Rough figures, taken from calculations and perturbed at random

{"compound": "beta-Ga2O3", "space_group": "C2/m", "system": "Cl on O's site next to Li on Ga's site", "method": "approximate HSE06", "binding energy for Cl_O⁺ + Li_Ga⁻ → (Cl_O-Li_Ga)⁰ (energy released on pairing) [eV]": 1.66}
{"compound": "cubic Y2O3", "space_group": "Ia-3", "system": "Hf on Y's site next to N on O's site", "method": "approximate HSE06", "binding energy for Hf_Y⁺ + N_O⁰ → (Hf_Y-N_O)⁺ (energy released on pairing) [eV]": 0.32}
{"compound": "diamond-cubic Ge", "space_group": "Fd-3m", "system": "P on Ge's site next to P on Ge's site", "method": "approximate HSE06", "binding energy for Fermi energy at the valence band edge (energy released on pairing) [eV]": -0.63}
{"compound": "monoclinic hafnium zirconate", "space_group": "Pc, No. 7", "system": "pair made of nitrogen incorporated on the oxygen sublattice and yttrium incorporated on the hafnium sublattice (NO–YHf), ordered arrangement of the alloy atoms", "method": "approximate HSE06", "remark": "N_O–Y_Hf(+1) is lower with its parts further apart", "binding energy for N_O²⁺ + Y_Hf⁻ → (N_O-Y_Hf)⁺ (energy released on pairing) [eV]": 0.6}
{"compound": "4H-carborundum", "system": "pair made of chlorine incorporated on the carbon sublattice and scandium incorporated on the silicon sublattice (ClC–ScSi)", "method": "approximate HSE06", "binding energy for Fermi energy at mid-gap (energy released on pairing) [eV]": 2.44}
{"compound": "beta-trisilicon tetranitride", "system": "pair made of phosphorus incorporated on the silicon sublattice and an interstitial hydrogen atom (P_Si–Hᵢ)", "method": "approximate HSE06", "binding energy for neutral pair from neutral constituents (energy released on pairing) [eV]": 3.05}
{"compound": "monoclinic hafnium dioxide", "system": "pair made of calcium incorporated on the hafnium sublattice and titanium incorporated on the hafnium sublattice (CaHf–TiHf)", "method": "approximate HSE06", "remark": "the host may rearrange around Ca_Hf–Ti_Hf(0); the host may rearrange around Ca_Hf(0)", "binding energy for neutral pair from neutral constituents (energy released on pairing) [eV]": 0.17}
{"compound": "w-aluminium nitride", "system": "pair made of scandium incorporated on the aluminum sublattice and silicon incorporated on the aluminum sublattice (ScAl–SiAl)", "method": "approximate HSE06", "binding energy for neutral pair from neutral constituents (energy released on pairing) [eV]": 0.55}
{"compound": "α-Al2O3", "space_group": "R-3c", "system": "Ga on Al's site next to Si on Al's site", "method": "approximate HSE06", "binding energy for neutral pair from neutral constituents (energy released on pairing) [eV]": 0.83}
{"compound": "rutile germanium oxide", "space_group": "P4₂/mnm, No. 136", "system": "pair made of arsenic incorporated on the germanium sublattice and gallium incorporated on the germanium sublattice (AsGe–GaGe)", "method": "approximate HSE06", "binding energy for Fermi energy at the valence band edge (energy released on pairing) [eV]": 0.34}
{"compound": "diamond cubic elemental silicon", "space_group": "Fd3̄m, No. 227", "system": "pair made of a single vacancy and an interstitial hydrogen atom (Va_Si–Hᵢ)", "method": "approximate HSE06", "binding energy for Fermi energy at mid-gap (energy released on pairing) [eV]": 2.42}
{"compound": "wurtzite beryllium monoxide", "system": "pair made of lithium incorporated on the beryllium sublattice and a vacant beryllium site (LiBe–VBe)", "method": "approximate HSE06", "remark": "Li_Be–v_Be can rearrange into a lower defect", "binding energy for Li_Be⁻ + Va_Be²⁻ → (Li_Be-Va_Be)³⁻ (energy released on pairing) [eV]": -1.25}
{"compound": "wurtzite gallium mononitride", "system": "pair made of iron incorporated on the gallium sublattice and tin incorporated on the gallium sublattice (FeGa–SnGa)", "method": "approximate HSE06", "binding energy for Fe_Ga⁰ + Sn_Ga⁺ → (Fe_Ga-Sn_Ga)⁺ (energy released on pairing) [eV]": 0.44}
{"compound": "cubic boron monoarsenide", "space_group": "F4̄3m, No. 216", "system": "pair made of carbon incorporated on the arsenic sublattice and carbon incorporated on the arsenic sublattice (CAs–CAs)", "method": "approximate HSE06", "binding energy for C_As⁻ + C_As⁻ → (C_As-C_As)²⁻ (energy released on pairing) [eV]": -1.06}
{"compound": "rhombohedral lanthanum aluminum oxide", "space_group": "R3̄c, No. 167", "system": "pair made of nitrogen incorporated on the oxygen sublattice and nitrogen incorporated on the oxygen sublattice (NO–NO)", "method": "approximate HSE06", "remark": "the host may rearrange around N_O(+2)", "binding energy for N_O²⁺ + N_O²⁺ → (N_O-N_O)⁴⁺ (energy released on pairing) [eV]": 3.51}
{"compound": "α-quartz SiO2", "space_group": "P3221", "system": "C on Si's site next to Zr on Si's site", "method": "approximate HSE06", "binding energy for neutral pair from neutral constituents (energy released on pairing) [eV]": 0.86}
{"compound": "cubic carbon", "space_group": "Fd3̄m, No. 227", "system": "pair made of substitutional silicon and substitutional silicon (SiC–SiC)", "method": "approximate HSE06", "binding energy for neutral pair from neutral constituents (energy released on pairing) [eV]": -3.01}
{"compound": "cubic magnesium monoxide", "space_group": "Fm3̄m, No. 225", "system": "pair made of boron incorporated on the magnesium sublattice and a vacant oxygen site (BMg–VO)", "method": "approximate HSE06", "remark": "B_Mg–v_O can rearrange into a lower defect", "binding energy for B_Mg⁺ + Va_O⁺ → (B_Mg-Va_O)²⁺ (energy released on pairing) [eV]": 0.27}
{"compound": "sinoite (disilicon dinitride oxide)", "system": "pair made of boron incorporated on the silicon sublattice and a vacant nitrogen site (BSi–VN)", "method": "approximate HSE06", "remark": "B_Si–v_N can rearrange into a lower defect; v_N can rearrange into a lower defect", "binding energy for B_Si⁻ + Va_N⁺ → (B_Si-Va_N)⁰ (energy released on pairing) [eV]": 3.05}
{"compound": "molybdenite (molybdenum(IV) sulfide)", "space_group": "P6₃/mmc, No. 194", "system": "pair made of chlorine incorporated on the sulfur sublattice and selenium incorporated on the sulfur sublattice (ClS–SeS)", "method": "approximate HSE06", "remark": "Cl_S–Se_S(0) has its parts in two layers", "binding energy for Cl_S⁰ + Se_S⁰ → (Cl_S-Se_S)⁰ (energy released on pairing) [eV]": 0.03}
{"compound": "monoclinic ZrO2", "space_group": "P21/c", "system": "C on O's site next to Ta on Zr's site", "method": "approximate HSE06", "binding energy for Fermi energy at mid-gap (energy released on pairing) [eV]": 0.03}
{"compound": "cubic gallium monophosphide", "system": "pair made of silicon incorporated on the gallium sublattice and an interstitial hydrogen atom (Si_Ga–Hᵢ)", "method": "approximate HSE06", "binding energy for neutral pair from neutral constituents (energy released on pairing) [eV]": 2.24}
{"compound": "anatase TiO2", "space_group": "I41/amd", "system": "Y on Ti's site next to a vacancy of O", "method": "approximate HSE06", "remark": "Y_Ti–v_O(+1) is lower with its parts further apart", "binding energy for Y_Ti⁻ + Va_O²⁺ → (Y_Ti-Va_O)⁺ (energy released on pairing) [eV]": 0.06}
{"compound": "2H-tungsten(IV) sulfide", "space_group": "P6₃/mmc, No. 194", "system": "pair made of carbon incorporated on the sulfur sublattice and oxygen incorporated on the sulfur sublattice (CS–OS)", "method": "approximate HSE06", "remark": "C_S–O_S(0) has its parts in two layers", "binding energy for C_S⁰ + O_S⁰ → (C_S-O_S)⁰ (energy released on pairing) [eV]": -0.23}
{"compound": "zinc-blende indium monophosphide", "system": "pair made of beryllium incorporated on the indium sublattice and oxygen incorporated on the phosphorus sublattice (BeIn–OP)", "method": "approximate HSE06", "binding energy for neutral pair from neutral constituents (energy released on pairing) [eV]": 1.29}
{"compound": "h-boron nitride", "system": "pair made of carbon incorporated on the boron sublattice and magnesium incorporated on the boron sublattice (CB–MgB)", "method": "approximate HSE06", "binding energy for neutral pair from neutral constituents (energy released on pairing) [eV]": 3.41}
{"compound": "wurtzite zinc monoxide", "space_group": "P6₃mc, No. 186", "system": "pair made of fluorine incorporated on the oxygen sublattice and an interstitial hydrogen atom (F_O–Hᵢ)", "method": "approximate HSE06", "remark": "F_O–H_i(+2) is lower with its parts further apart", "binding energy for Fermi energy at the valence band edge (energy released on pairing) [eV]": -0.93}
{"compound": "bixbyite indium sesquioxide", "system": "pair made of hafnium incorporated on the indium sublattice and silicon incorporated on the indium sublattice (HfIn–SiIn)", "method": "approximate HSE06", "binding energy for neutral pair from neutral constituents (energy released on pairing) [eV]": -0.25}
{"compound": "CuAu-I ordered GaInAs₂", "space_group": "P4̄m2, No. 115", "system": "pair made of beryllium incorporated on the gallium sublattice and a vacant arsenic site (BeGa–VAs), ordered arrangement of the alloy atoms", "method": "approximate HSE06", "binding energy for neutral pair from neutral constituents (energy released on pairing) [eV]": 1.4}
{"compound": "cubic scandium(III) oxide", "space_group": "Ia3̄, No. 206", "system": "pair made of zirconium incorporated on the scandium sublattice and zirconium incorporated on the scandium sublattice (ZrSc–ZrSc)", "method": "approximate HSE06", "binding energy for neutral pair from neutral constituents (energy released on pairing) [eV]": 0.47}